Surrogate-model predictions for known or invented materials (not simulated directly)

Ga₂Ni₃Se₆ (Cm) was studied in ML-HSE06, where its predicted least direct gap equals 1.30 eV. HNpO₄Ra (I4mm) was studied in ML-r²SCAN, where its electron mass (in the ab plane) equals 22.1 m_e. Within ML-r²SCAN, Ag₂Mg₄Pb₃RuV₆ (Cmmm) is found to have a cohesive energy of 3.50 eV/atom. Within ML-r²SCAN, Ga2PSe (R-3m) is found to have an interband ε2 (0.5 eV) of 4.8.